Surrogate-model predictions

estimated r2SCAN+rVV10 run on hexagonal V2GaC(0001) deposited on tetragonal CuPN2(110) (remark: this method failed a lab check: work of separation) finished: ideal work of separation (W_sep) = 4.04 J/m²